| Crystal | Space group | Theory | Result |
|---|---|---|---|
| La2MnRh3Sb4 | P-4m2 | ML-r2SCAN, from the Fermi surface | average unscreened plasma frequency 3.1 eV |
| TiNb3VMo3 | Cm | ML-DFT (r2SCAN) | plasma energy ħω_p 5.4 eV |
| Sr4Ac3Y3Mg4Sb8 | P-3m1 | ML-DFT (r2SCAN) | plasma energy ħω_p 2.0 eV |
| tetragonal YMn4Ge2IrC2 | P4mm | ML-DFT (r2SCAN) | ħω_p (r²SCAN) 2.0 eV |
| In3Ga4Sn | Pmmn | ML-DFT (r2SCAN) | plasma energy ħω_p 7.0 eV |
| orthorhombic La2Al9 | Cmcm | ML-DFT (r2SCAN) | plasma energy ħω_p 3.6 eV |
| orthorhombic La2TiNiCu2Pt3 | Amm2 | ML-DFT (r2SCAN) | plasma energy ħω_p 2.9 eV |
| PdAg3Zn | P63/mmc | ML-DFT (r2SCAN) | plasma energy ħω_p 7.0 eV |